RbNbO2F2 (Pc) by ML-hybrid DFT (HSE06) → optical dielectric constant 3.0
a-CaSrMgOxNy (Ca:Sr:Mg = 88:6:6, O:N = 94:6) by ML-r²SCAN+rVV10 (remark: a learned potential made the glass) → formation energy relative to the pure elements -2.8 eV per atom
junction between KTaO₃ and KSb₀.₅Ta₀.₅O₃ on a (001) SrSnO₃ substrate by an ML model of a dielectric-dependent hybrid+SOC (remark: this method failed a lab check) → conduction-band edge of the second layer above that of the first layer 0.7 eV
CsYGeSe₃ (No. 11) by ML-hybrid DFT (HSE06) → predicted band-gap energy 1.5 eV
AgMgGaS₃ (No. 122), temperature: 300 by ML-r²SCAN+rVV10 → average LTC at 300 K excluding isotope scattering, from r2SCAN Boltzmann transport calculations 1.7 W/(m·K)
AgZnGaS3 (C222), Ga vacancy, in the growth that favours it most by ML-r²SCAN+rVV10 with HSE06 band edges (remark: further charges may be stable) → E_form (EF at midgap) 2.0 eV
SrIn₂IrO₆ (No. 146) by ML-DFT (r2SCAN) → G-modulus 47 GPa
a-In₀.₄₉Al₀.₄₁Ga₀.₁O₁.₅ by ML-r²SCAN+rVV10 (remark: a learned potential made the glass) → Young's modulus (Y) 120 GPa
Pd₅TlAs(110) surface (No. 123) by ML-RPBE → E_ads(H) from RPBE -0.3 eV
CaYCuS₃(130) surface (No. 63), from the bulk band edges by ML-r²SCAN+rVV10 → ionization potential (IP) 4.4 eV
Rb₂HgO₂(001)/ZnTe(110) junction by ML-r²SCAN+rVV10 with HSE06 band edges → valence-band edge of the film above that of the substrate 1.1 eV
SrSc₂Si₃O₁₀ (No. 11) by ML-DFT (r2SCAN) → hole effective mass 6 m_0
Ga₂Ge₂TeAs₂P₅ (No. 2) by ML-hybrid DFT (HSE06) → predicted band-gap energy 0.7 eV
HfSn2Se4 (C2/m), (110) surface by ML-r²SCAN+rVV10 → surface energy γ 0.2 J m-2
Y2RhZn2 (Fd-3m) by ML-DFT (r2SCAN) → Drude plasma energy ħΩ_p 3.5 eV
Zr₆IrBi₂ (No. 189) by ML-DFT (r2SCAN) → G-modulus 59 GPa
ML ZrS₂ contacted by Au(111) by ML-r²SCAN+rVV10 with HSE06 band edges (remark: this method failed a lab check) → barrier height ΦBn 0.3 eV
Mo₂GaC(0001)/GeSe(100) by ML-r²SCAN+rVV10 with HSE06 band edges (remark: this method failed a lab check) → barrier height ΦBn 0.2 eV
I in Ta at 750 K by ML-DFT (r2SCAN) → free energy of grain boundary segregation -1.2 eV
a-In₀.₈Ga₀.₂O₁.₅/InGaAs₂ interface by ML-r²SCAN with hybrid band edges (remark: a learned potential made the glass; this method failed a lab check) → conduction-band edge of the insulator above that of the semiconductor -0.4 eV
Sr₄Ga₆O₁₂S (No. 217) by ML-DFT (r2SCAN) → heat of formation -2.4 eV per atom
Mg₂Co₂I (No. 194) by ML-r²SCAN+D4 → G-modulus 24 GPa
Tl(0001) on a Sn-terminated orthorhombic perovskite-structured SrSnO₃(010) substrate by ML-r²SCAN+rVV10 (remark: this method failed a lab check) → reversible work per unit area to separate the interface into two free surfaces 1.0 J m-2
LiF(100)/RbTmO₂(0001) interface by ML-r²SCAN+rVV10 (remark: this method failed a lab check) → work per unit area to separate the interface into two free surfaces 0.1 J m-2